Rough figures, taken from calculations and perturbed at random

compound  system  functional  remark  transition level above valence band (+5/+3) [eV]
monoclinic HfO₂  nearest-neighbor F_O–S_O pair  approximate HSE  F_O–S_O(+5) may not be converged; a level of F_O–S_O may be missing  1.65